# Values estimated by a neural network (not simulated directly)

formula, space group, system, theory, remark, result
Ba2Sn3O8, C2/m, "Al on Sn's site, in the growth that favours it most", ML-r²SCAN with HSE06 band edges, further charges may be stable, defect formation energy E^f for a mid-gap Fermi level 1.5 eV
CsTbZnSe₃, "Cmcm, No. 63", "vacancy on the cesium sublattice (V_{Cs}), in the growth that favours it most", ML-r²SCAN+rVV10 with HSE06 band edges, further charges may be stable, defect formation energy E^f for a mid-gap Fermi level 0.0 eV
ordered Mg₀.₂₅Cd₀.₅Zn₀.₂₅Se, "I4̄, No. 82", "neodymium dopant on a cadmium site (Nd_{Cd}), in the growth that favours it most", ML-r²SCAN+rVV10 with HSE06 band edges, further charges may be stable, defect formation energy E^f for a mid-gap Fermi level 0.8 eV
Sb₂S₂O, "R3̄m, No. 166", "hydrogen interstitial defect (Hᵢ), in the growth that favours it most", ML-r²SCAN+rVV10 with HSE06 band edges, further charges may be stable, defect formation energy E^f for a mid-gap Fermi level 0.7 eV
InSe, "P6₃/mmc, No. 194", germanium dopant on a selenium site (Ge_{Se}), "an ML model of the study of a defect (r²SCAN+rVV10, against HSE06's band edges)", further charges may be stable, "defect formation energy for a midgap Fermi level, minimized over the allowed atomic chemical potentials 1.8 eV"
CaAl₂O₄, "P2₁/c, No. 14", "nitrogen dopant on an oxygen site (N_{O}), in the growth that favours it most", ML-r²SCAN with HSE06 band edges, further charges may be stable, defect formation energy E^f for a mid-gap Fermi level 2.3 eV
LaTa₃O₉, "C2/m, No. 12", "iron dopant on a lanthanum site (Fe_{La}), in the growth that favours it most", ML-r²SCAN with HSE06 band edges, further charges may be stable, defect formation energy E^f for a mid-gap Fermi level 2.0 eV
ordered MoSe₁.₅S₀.₅, "P3m1, No. 156", "niobium dopant on a molybdenum site (Nb_{Mo}), in the growth that favours it most", ML-r²SCAN+rVV10 with HSE06 band edges, further charges may be stable, defect formation energy E^f for a mid-gap Fermi level -0.3 eV
ordered Al₁.₅Ga₀.₅O₃, "R3̄, No. 148", "interstitial aluminum (Alᵢ), in the growth that favours it most", ML-r²SCAN with HSE06 band edges, further charges may be stable, defect formation energy E^f for a mid-gap Fermi level 4.0 eV
NiHf₃S₆, "R3, No. 146", manganese interstitial defect (Mnᵢ), "an ML model of the study of a defect (r²SCAN, against HSE06's band edges)", further charges may be stable, "defect formation energy for a midgap Fermi level, minimized over the allowed atomic chemical potentials 0.4 eV"
ZnInAsSe, "R3m, No. 160", nickel dopant on an indium site (Ni_{In}), "an ML model of the study of a defect (r²SCAN+rVV10, against HSE06's band edges)", further charges may be stable, "defect formation energy for a midgap Fermi level, minimized over the allowed atomic chemical potentials 1.5 eV"
Ag₂AlBS₄, "I4̄, No. 82", "aluminum-on-silver antisite defect (Al_{Ag}), in the growth that favours it most", ML-r²SCAN with HSE06 band edges, further charges may be stable, defect formation energy E^f for a mid-gap Fermi level 3.1 eV
Ag2BeSnS4, I-4, "Ni on Sn's site, in the growth that favours it most", ML-r²SCAN with HSE06 band edges, further charges may be stable, defect formation energy E^f for a mid-gap Fermi level 1.3 eV
KSi₃As₃, "Pbam, No. 55", "carbon dopant on an arsenic site (C_{As}), in the growth that favours it most", ML-r²SCAN+rVV10 with HSE06 band edges, further charges may be stable, defect formation energy E^f for a mid-gap Fermi level 1.9 eV
KNaLaNbO5, P4/nmm, "Mg on Na's site, in the growth that favours it most", ML-r²SCAN with HSE06 band edges, further charges may be stable, defect formation energy E^f for a mid-gap Fermi level -1.0 eV
LiPaAsN, P4/nmm, "N on As's site, in the growth that favours it most", ML-r²SCAN with HSE06 band edges, further charges may be stable, defect formation energy E^f for a mid-gap Fermi level 2.1 eV
Ba₂LaBiO₆, "C2/m, No. 12", "nitrogen dopant on an oxygen site (N_{O}), in the growth that favours it most", ML-r²SCAN with HSE06 band edges, further charges may be stable, defect formation energy E^f for a mid-gap Fermi level 4.3 eV
YFeO₃, "Pnma, No. 62", "yttrium-on-iron antisite defect (Y_{Fe}), in the growth that favours it most", ML-r²SCAN with HSE06 band edges, further charges may be stable, defect formation energy E^f for a mid-gap Fermi level 1.7 eV
NaInO₂, "P4̄m2, No. 115", "magnesium dopant on an indium site (Mg_{In}), in the growth that favours it most", ML-r²SCAN with HSE06 band edges, further charges may be stable, defect formation energy E^f for a mid-gap Fermi level 1.1 eV
ZnIn₂GeN₄, "I4̄2m, No. 121", silicon dopant on a nitrogen site (Si_{N}), "an ML model of the study of a defect (r²SCAN, against HSE06's band edges)", further charges may be stable, "defect formation energy for a midgap Fermi level, minimized over the allowed atomic chemical potentials 4.9 eV"
3C-AlN, -, "germanium dopant on an aluminum site (Ge_{Al}), in the growth that favours it most", ML-r²SCAN with HSE06 band edges, further charges may be stable, defect formation energy E^f for a mid-gap Fermi level 0.2 eV
IrSbS, "Pbca, No. 61", "arsenic dopant on a sulfur site (As_{S}), in the growth that favours it most", ML-r²SCAN with HSE06 band edges, further charges may be stable, defect formation energy E^f for a mid-gap Fermi level 0.5 eV
Mg₃Sn₆Hg₃As₄P₈, "I4̄, No. 82", "vacancy on the arsenic sublattice (V_{As}), in the growth that favours it most", ML-r²SCAN+rVV10 with HSE06 band edges, further charges may be stable, defect formation energy E^f for a mid-gap Fermi level 1.6 eV
RbOH·H2O, Cmc21, "Sr on Rb's site, in the growth that favours it most", ML-r²SCAN with HSE06 band edges, further charges may be stable, defect formation energy E^f for a mid-gap Fermi level 0.7 eV